Machine-learning estimates, not calculations

When the complex formed by a calcium-for-germanium substitution and interstitial vanadium in tetragonal GeO2 is calculated with ML-estimated hybrid DFT (HSE06), the binding energy Eb (Ca(Ge)′ + vanadium(i)^{•••} ⇌ (Ca(Ge)–vanadium(i))^{••}, isolated defects minus complex) is 2.26 eV.
We ran surrogate hybrid DFT (HSE06) on a hafnium–chromium defect pair (Hf(Zr)–Cr(i)) in monoclinic O2Zr and found that its binding energy Eb (neutral pair from neutral constituents, isolated defects minus complex) is 0.06 eV.
When a beryllium–sodium defect pair (Be(i)–Na(i)) in α-quartz O2Si (P3_221) is calculated with ML-estimated hybrid DFT (HSE06), the binding energy Eb (Fermi energy at the conduction band edge, isolated defects minus complex) is 0.68 eV.
When a vacancy–chlorine defect pair (Vac(Ga)–Cl(i)) in wurtzite GaN is calculated with estimated hybrid DFT (HSE06), the binding energy Eb (Fermi energy at the conduction band edge, isolated defects minus complex) is 2.74 eV.